Estimates, from a fitted model

Columns: ML-estimated thermal conductivity [W/m·K]; ML-estimated bulk modulus [GPa]; ML-estimated characteristic Debye temperature [K]; ML-estimated formation enthalpy [eV atom⁻¹]; ML-estimated volume per atom [Å³ per atom]
NdTl0.98Hg0.02 is 12.4, 52, 149, -0.53, 28.5
SmIrF7 is 1.61, 33.7, 238, -2.8, 14.14
Li2CdZrSe4 is 1.48, 40.2, 217, -1.3, 23.5
VRhBi is 3.58, 115, 220, -0.21, 18.95
Rb2Mn3O7 is 2.80, 79, 370, -2.0, 14.04
Sr2B5BrO9 is 2.41, 70, 453, -2.9, 12.32
FeHW2O6 is 3.17, 144, 379, -1.8, 10.75
MoBr6 is 1.07, 11.3, 128, -0.53, 30.5
rhombohedral Cd3TeSe6 [R-3, #148] is 0.64, 34.6, 180, -0.38, 27.0
KZnBi is 2.11, 26.3, 171, -0.36, 32.1
TiH5N4.85Al0.15Br3 is 1.85, 12.7, 211, -0.39, 14.75
Ca6Se5O is 4.40, 56, 314, -2.4, 24.0
KSmS3Se is 1.45, 39.0, 245, -1.5, 25.4
EuCu4Sb2 is 10.3, 66, 208, -0.36, 18.76
Y0.64LiLu0.36F4 is 4.29, 84, 397, -4.1, 11.82
Na7TaAl3P7 is 1.74, 36.2, 301, -0.68, 22.4